1. IrPt2Sn4 [R-3m], neutral Ir vacancy, Ir-rich: ML-r2SCAN formation energy 0.90 eV